Surrogate-model predictions

crystal & space group & system & theory & result \\
\hline
rutile SnO2 & - & interstitial rhenium (Re_i) diffusion, q=+2 & ML-estimated r2SCAN & migration barrier 1.35 eV \\
Cu2O & Pn-3m & Hf migration by the interstitial mechanism, cuprite, charge 0 & surrogate HSE06 & migration barrier 0.87 eV \\
ZrO2 & P42/nmc & N migration by the vacancy mechanism, tetragonal, on O's site, paired with a vacancy of O, charge +3 & surrogate r2SCAN & migration barrier 0.98 eV \\
HfSiO4 & I41/amd & Re migration by the interstitial mechanism, zircon-type, charge +3 & surrogate r2SCAN & migration barrier 1.38 eV \\
cubic diamond (C) & - & complex formed by the carbon self-interstitial and gold at a substitutional site & ML-estimated HSE06 & association energy for Au_C[0] + C_i[+] → (Au_C-C_i)[+] (energy released on pairing) 5.39 eV \\
monoclinic HfO2 & P21/c & B on Hf's site next to a vacancy of O & ML-estimated HSE06 & association energy for neutral pair from neutral constituents (energy released on pairing) 4.14 eV \\
theta-Al2O3 & - & complex formed by a zirconium substitutional on aluminum and a molybdenum substitutional on aluminum & ML-HSE06 & association energy for Mo_Al[0] + Zr_Al[0] → (Mo_Al-Zr_Al)[0] (energy released on pairing) 0.87 eV \\
zinc-blende ZnSe & - & interstitial chromium (Cr_i) diffusion, q=+1 & surrogate r2SCAN & migration barrier 0.56 eV \\